Values estimated by a neural network for real and hypothetical materials

## crystalline BiN–Al2O3 interface, with 4.5 interfacial O atoms per nm²
ML-r²SCAN results
remark: a learned potential made the glass; this method failed a lab check
EWF: 4.8 eV

## trigonal PtTe2(0001) on top of cubic Na2Te(111)
ML-r²SCAN+rVV10 results
remark: this method failed a lab check
work of separation: 0.3 J/m²

## rhombohedral CaSnO3(10-14)/rhombohedral NaInS2(10-14) heterostructure
ML-r²SCAN+rVV10 with HSE06 band edges results
valence-band edge of CaSnO3 above that of NaInS2: -1.6 eV

## Pnma LaYO3(100) on I4/mcm SrS2(112)
ML-r²SCAN+rVV10 with HSE06 band edges results
valence-band edge of LaYO3 above that of SrS2: -2.2 eV

## BAsO4 in P3_121, no. 152, silicon substituting for arsenic
ML-r²SCAN with HSE06 band edges results
remark: further charges may be stable
acceptor ionization energy (-1/0): 2.1 eV

## interface between BaSi and SiGe(110)
ML-r²SCAN results
interface energy E_int: 0.4 J/m²

## SrCa3Pd(1 1 0) slab in Amm2, no. 38
ML-r²SCAN results
vacuum work function: 2.7 eV

## amorphous SiO2/HfO2 stack with an oxide layer whose cations are 75% ytterbium and 25% terbium
ML-r²SCAN results
remark: a learned potential made the glass; this method failed a lab check; the HfO2 is largely crystalline
threshold voltage shift: -0.31 V